Machine-learned estimates follow: all values approximate what the named method would give, and none is a calculation or measurement. Some random noise has been added.

Note that the ML-estimated r2SCAN+rVV10 relaxed work of separation for the Sr(111)/C-ended tungsten carbide-type WC(0001) interface with H at 2.6 atoms per nm² (remark: this method has passed no lab check, and failed one on pairs that react) is 3.1 J/m2.
Based on ML-estimated r2SCAN+rVV10, the relaxed separation energy per unit area for the Cu(111)/TiSi-ended Ti5Si3(10-11) (Mn5Si3 structure) interface with 0.43 ML of F (remark: this method has passed no lab check, and failed one on pairs that react) is estimated at 0.8 J/m2.
When RuAl(110) bonded to polar orthorhombic hafnia-type HfO2(210) with 1.1e15 atoms/cm² of H in between (remark: not checked against measurements) is treated with ML-estimated r2SCAN, the relaxed separation work is about 0.69 J/m2.
The ML-estimated r2SCAN+rVV10 impurity-modified work of separation for W(110) bonded to X1 oxyorthosilicate-type La2SiO5(-101) with N at a dose of 6.9e14 cm^-2 in between (remark: this method failed a lab check: a work of adhesion's change between two substrates) is about 1.3 J/m2.
Note on the Au(001)/rutile-type IrO2(100) interface with 4.7 Zr atoms per square nanometre (remark: not checked against measurements): work of separation (relaxed separated slabs minus the joined interface, per unit area, with the impurity on its preferred side) with ML-estimated r2SCAN is 0.28 J/m2.
Within the ML-estimated r2SCAN approximation, the interfacial work of separation (both surfaces relaxed, impurity retained by the one that binds it more strongly) for CuZn(110) on Mo2C(111) (ζ-Fe2N structure) with a sheet density of 1.1e15 P atoms per cm² between them (remark: not checked against measurements) takes the value about 1.01 J/m².
Using ML-estimated r2SCAN, we find that the relaxed separation work (lower of the values for leaving the impurity on the film or on the substrate) for a layer of Pt(111) on a substrate of lithium metasilicate-type Li2SiO3(100) with 9.1 Cl atoms per square nanometre sandwiched between them (remark: not checked against measurements) is 0.2 J/m².
With the ML-estimated r2SCAN functional, the impurity-modified work of separation for rhombohedral trifluoride-type AlF3(11-20) coated with Zn(0001), with C at a coverage of 0.21 ML at the boundary (remark: not checked against measurements) works out to 0.4 J/m2.
Here the relaxed separation work for Co(0001) in contact with Sn-ended SrSnO3(010) (orthorhombic perovskite structure) across an interface containing 10.2 P atoms per square nanometre (remark: this method failed a lab check: a work of adhesion's change between two substrates) is given by ML-estimated r2SCAN+rVV10 as 0.95 J/m2.
The ML-estimated r2SCAN+rVV10 functional places the relaxed separation energy per unit area for Pb(001)/N-ended antiperovskite-type Ti3AlN(001) with a sheet density of 8.2e14 S atoms per cm² between film and substrate (remark: this method has passed no lab check, and failed one on pairs that react) at 0.7 J/m2.
Within ML-estimated r2SCAN+rVV10, the relaxed separation energy per unit area for the Cr(110)/rock salt-type MgO(110) junction incorporating a sheet density of 8.0e14 S atoms per cm² (remark: this method failed a lab check: a work of adhesion's change between two substrates) comes to 0.69 J/m².
The relaxed film-substrate work of separation that ML-estimated r2SCAN assigns to a film of TiN(001) on BaO-ended cubic perovskite-type BaTiO3(001) with 2.5 atoms of N per square nanometre at the interface (remark: not checked against measurements) is 0.48 J/m².
Property: film-substrate work of separation (including relaxation, with the impurity remaining on the surface where it is more stable); system: the Pd(111)/Zr-ended ZrB2(0001) (aluminium diboride structure) interface with an amount of Mg equivalent to 3/4 ML (remark: not checked against measurements); ML-estimated r2SCAN value: 2.73 J/m².
